Estimated by a model fitted to DFT

* Pt$_2$Ge$_3$(100) (Pnma)/BaAu$_2$O$_4$(100) (I4$_1$/a): ML-estimated r2SCAN+rVV10 (remark: this method failed a lab check: work of separation) work of separation per unit area 2.8 J/m²
* Sr$_3$BiN(110) (Pm$\bar{3}$m)/ZrO$_2$(110) (Fm$\bar{3}$m): ML-estimated r2SCAN+rVV10 work of separation per unit area 1 J/m²
* P4/nmm PrSF(001) on Pnnm RuAs2(101): ML-estimated r2SCAN+rVV10 work of separation per unit area 0.9 J/m²
* Cu$_3$Au(100) (Pm$\bar{3}$m)/RbH(100) (Fm$\bar{3}$m): ML-estimated r2SCAN+rVV10 (remark: this method failed a lab check: work of separation) work of separation per unit area 1 J/m²
* Au(111)/Nb-ended 211 MAX-type Nb$_2$AlC(0001) interface: ML-estimated r2SCAN+rVV10 (remark: this method has passed no lab check, and failed one on pairs that react) interface separation energy 4.2 J/m²
* TbZn(110) (Pm$\bar{3}$m)/RbDyO$_2$(0001) (R$\bar{3}$m): ML-estimated r2SCAN+rVV10 (remark: this method failed a lab check: work of separation) work of separation per unit area 0.3 J/m²
* Pnma TiSi(001) on Ibam Ba2ZnAs2(110): ML-estimated r2SCAN+rVV10 (remark: this method failed a lab check: work of separation) work of separation per unit area 1.1 J/m²
* Fm-3m DyH2(110) on P63/mmc Tm(10-10): ML-estimated r2SCAN+rVV10 work of separation per unit area 1.8 J/m²